Estimates for ideal, clean interfaces

| crystal | theory | remark | work of separation [J/m2] |
|---|---|---|---|
| cubic FeSi(100) deposited on hexagonal BeO(10-10) | estimated r2SCAN+rVV10 | - | 1.22 |
| cubic BN(100) deposited on hexagonal Li<sub>3</sub>P(0001) | estimated r2SCAN+rVV10 | - | 2.17 |
| tetragonal CrO<sub>2</sub>(100) deposited on β-Mg<sub>2</sub>V<sub>2</sub>O<sub>7</sub>(001) | estimated r2SCAN+rVV10 | this method failed a lab check: work of separation | 1.17 |
| orthorhombic Ni<sub>3</sub>B(010) deposited on cubic YH<sub>2</sub>(110) | estimated r2SCAN+rVV10 | - | 2.9 |
| hexagonal Cd(10-11) deposited on tetragonal Nb<sub>5</sub>Si<sub>3</sub>(110) | estimated r2SCAN+rVV10 | - | 2.77 |
| I4/mmm VNi3(112) on Pnma NiSi(001) | estimated r2SCAN+rVV10 | - | 4.1 |
| hexagonal Pt<sub>2</sub>B(0001) deposited on cubic Laves phase ZrW<sub>2</sub>(110) | estimated r2SCAN+rVV10 | - | 5.18 |
| orthorhombic V<sub>3</sub>B<sub>4</sub>(001) deposited on orthorhombic TaNi<sub>3</sub>(001) | estimated r2SCAN+rVV10 | - | 4.88 |
| cubic ThN(100) deposited on defect chalcopyrite ZnAl<sub>2</sub>Se<sub>4</sub>(001) | estimated r2SCAN+rVV10 | this method failed a lab check: work of separation | 1.77 |
| orthorhombic SrCaSi(001) deposited on trigonal AgScSe<sub>2</sub>(10-14) | estimated r2SCAN+rVV10 | - | 1.45 |
| fcc Cu(100) deposited on L12 NbIr<sub>3</sub>(110) | estimated r2SCAN+rVV10 | - | 3.93 |
| P4/mmm MnPt(101) on P-3m1 BaMg2Sb2(10-11) | estimated r2SCAN+rVV10 | this method failed a lab check: work of separation | 1.36 |
| monoclinic CoGe(100) deposited on tetragonal CuMnAs(100) | estimated r2SCAN+rVV10 | - | 2.56 |
| I-42m Cu2ZnGeSe4(001) on Cmc21 Cs2Se3(010) | estimated r2SCAN+rVV10 | - | 0.45 |
| tetragonal CrO<sub>2</sub>(110) deposited on cubic AuZn(110) | estimated r2SCAN+rVV10 | - | 1.53 |
| hexagonal YB<sub>2</sub>(10-10) deposited on α-Pt<sub>2</sub>Si(100) | estimated r2SCAN+rVV10 | - | 3.99 |